Estimates, from a fitted model

For each compound: ML-estimated linear thermal expansion coefficient [10⁻⁶/K]; ML-estimated bulk modulus [GPa]; ML-estimated Debye temperature [K]
Ga₀.₁₅₅₄Al₀.₈₈₀₆Ni₀.₉₁₆Pt₀.₀₄₆ is 13.5 161 449
F5Sb is 26.0 14.2 234
SnZr₃O₈ is 6.2 192 527
CoCrMnFe is 12.5 155 433
Mo₀.₈₂Cr₀.₁₈ [#229] is 5.6 241 461
Er2Ca2O5 is 10.4 123 428
PbCl is 29.8 26.6 123
NbEu₆KO₁₂ is 9.9 136 367
Na₃O is 42.1 21.9 287
ScSi₂W₂C is 7.7 211 407
NaYbW₂O₈ is 9.8 118 368
VLa₃O₇ is 9.3 100 373
Cd0.94In0.06 is 29.2 48.2 179
Ti₃Si₀.₃Ge₀.₇C₂ is 9.0 178 730
Ga₂Mg₃Si₃O₁₂ is 7.1 163 696
Zn₂H₂SO₆ is 11.2 63 414
Al₂Hf₆B is 8.9 126 301
SnFe₇ is 12.2 127 363
Ca₂Al₄SiSn₅ is 15.0 54 274
ZnMg₂O₃ is 11.4 158 717
GeAg₂SeO₅ is 15.8 64 256
P₂Cu₂O is 11.4 83 316
Te₀.₉₇S₀.₀₃ is 27.6 19.5 150
ReAs₂ is 7.8 176 420